Estimates, from a fitted model

Right, the ML-estimated linear thermal expansion coefficient of TbRe2SiP is 6.6 10⁻⁶/K.